These calculated values have been blurred a little, so none is exact.

This section concerns migration of the Mn_Ti–Va_Ti pair in C54 TiSi2, whose migration barrier along [0 1 1] in approximate r2SCAN meta-GGA is about 4.47 eV.
Result for interstitial As diffusion in wurtzite BeO (q = -1), approximate HSE06 hybrid DFT level, E_m (3D): 0.49 eV.
For Ta migration by the vacancy mechanism in HfO2 (P21/c, monoclinic, on Hf's site, paired with a vacancy of Hf, charge -3), we find the approximate r2SCAN meta-GGA migration barrier along [0 0 1] to be 3.47 eV.
If approximate r2SCAN meta-GGA is used for interstitial Ag diffusion in orthorhombic Si2N2O (q = +1), the resulting migration barrier along [0 0 1] is 0.56 eV.
For the E_m (3D) of Al migration by the vacancy mechanism in TaC (Fm-3m, rock-salt, on Ta's site, paired with a vacancy of Ta) (remark: The lowest form has the vacancy as far from the guest as the definition allows, so they may repel, and be kept together only by the definition), approximate r2SCAN meta-GGA yields about 5.19 eV.
Within the approximate r2SCAN meta-GGA approximation, the E_m (3D) for interstitial K diffusion in diamond-cubic Si (q = +1) takes the value 1.49 eV.
Turning to migration of the Ge_Al–Va_Al pair in wurtzite AlN (q = -2), the approximate HSE06 hybrid DFT energy barrier for migration within the (0 0 1) plane amounts to 2.38 eV.
For Au migration by the vacancy mechanism in Ir (Fm-3m, fcc, on Ir's site, paired with a vacancy of Ir), the approximate r2SCAN meta-GGA E_m (3D) is about 2.89 eV.
As for interstitial O diffusion in fluorite-type CaF2 (q = 0), the E_m (3D) with approximate r2SCAN meta-GGA comes out at about 1.19 eV.
For the E_m (3D) of interstitial Pd diffusion in diamond-cubic Si (q = 0), approximate HSE06 hybrid DFT yields 0.01 eV.
Note that the approximate r2SCAN meta-GGA migration barrier along [0 0 1] for migration of the C_O–Va_O pair in rutile SnO2 (q = 0, unpaired electrons: 2) (remark: At the lowest form or the saddle a carrier is only weakly bound, and spreads over much of the supercell) is about 2.6 eV.
The energy barrier for migration within the (0 0 1) plane obtained with approximate r2SCAN meta-GGA for migration of the Mg_Ti–Va_Ti pair in hcp Ti is 0.61 eV.
For Ga migration by the interstitial mechanism in CaF2 (Fm-3m, fluorite-type, charge +3) (remark: r2SCAN's barrier changed by -0.60 eV from the smaller supercell to the larger, so it may not be converged in the cell's size), the approximate HSE06 hybrid DFT E_m (3D) is about 1.24 eV.
The short answer is that the approximate r2SCAN meta-GGA E_m (3D) for Pd migration by the interstitial mechanism in SiGe (F-43m, ordered zinc-blende, charge 0) is about 0.65 eV.
Our approximate HSE06 hybrid DFT estimate of the E_m (3D) for interstitial Zr diffusion in anatase TiO2 (q = +4) is 2.1 eV.
Checked the approximate r2SCAN meta-GGA migration barrier along [0 0 1] for interstitial B diffusion in rutile GeO2 (q = +3) and got 1.42 eV.
For reference, the approximate HSE06 hybrid DFT E_m (3D) for interstitial K diffusion in fluorite-type CaF2 (q = +1) is about 2.33 eV.
Based on approximate HSE06 hybrid DFT, the energy barrier for migration within the (0 0 1) plane for Ca migration by the interstitial mechanism in ZnO (P63mc, wurtzite, charge +2) (remark: In r2SCAN a form with the displaced host atom further from the guest, or the host further rearranged, lies up to 0.3 eV below the lowest compact form) is estimated at 0.7 eV.
